CsK3TlTe13 (P1) | ML-hybrid DFT (HSE06) | estimated VBM–CBM gap 0.7 eV
Rb3TaNb2O6F6 (Pc) | an ML model of an optimally tuned hybrid with spin-orbit coupling | estimated VBM–CBM gap 5.2 eV